{"compound": "NbGaAl(130) surface", "space_group": "Cmcm", "method": "an ML model of the study of adsorption in HSE06+D4 (starting from r²SCAN+rVV10's structures)", "adsorption energy of CO by HSE06+D4 [eV]": -2.27}